Properties predicted by machine learning for known or invented materials (not simulated directly)

With ML-r2SCAN meta-GGA, we obtain for Al<sub>2</sub>PtIr<sub>6</sub> (P-62m) a spin-orbit-corrected cohesive energy E<sub>coh</sub> of 6.01 eV per atom.
With ML-r²SCAN+U, we obtain for Mn<sub>2</sub>ScCa<sub>3</sub>O<sub>8</sub> (Amm2) a stiffness coefficient c<sub>33</sub> of 259 GPa.
With ML-r²SCAN+rVV10, we obtain for Sr<sub>2</sub>TiO<sub>4</sub> (001) with an Au (111) overlayer a separation between the metal and substrate slabs of 2.75 Å.
Calculations on InZn<sub>6</sub>Sc<sub>3</sub>Y<sub>15</sub> (P6<sub>3</sub>/mmc) with ML-r2SCAN meta-GGA yield a spectral reflectance R(λ) at 550 nm of 53.5 %.